ML-r²SCAN predicts that LaY6MoSi8O28 (P1, #1) (remark: without LO-TO splitting) has a top zone-centre optical mode of 1071 cm^-1.
ML-HSE06 gives an Au-site vacancy in Ba8AuSb5 (barium gold antimonide) (I-4, #82) (remark: further charges may be stable) an E(1+/0) - E_VBM of 0.94 eV.
an ML model of a dielectric-dependent hybrid+SOC predicts that β-(Al0.25Ga0.75)2O3/β-Al0.5In0.5GaO3 on a (010) β-Al0.75In0.5Ga0.75O3 substrate (remark: this method failed a lab check) has a CBO (β-Al0.5In0.5GaO3 − β-Al0.5Ga1.5O3) of -0.47 eV.
ML-r²SCAN predicts that a (10-10)-oriented intermetallic La4YMg2 surface (R-3m, #166) has a workfunction of 2.98 eV.
ML-r2SCAN+rVV10 gives the cubic CdSe(110)/cubic BN(110) interface (remark: this method failed a lab check) a work of interfacial separation of 0.26 J/m^2.
ML-HSE06 gives melt-quenched amorphous Si0.6Al0.34Y0.06OxNy (N/(N+O) = 0.28) (remark: a learned potential made the glass) a predicted E_gap (incl. tail states) of 4.60 eV.
ML-r²SCAN gives intermetallic La2GaAg3 (Pmm2, #25) an incompressibility of 63 GPa.
ML-r2SCAN+D3 predicts that amorphous Sb21Se11S68 (remark: a learned potential made the glass) has a formation energy of -0.04 eV/atom.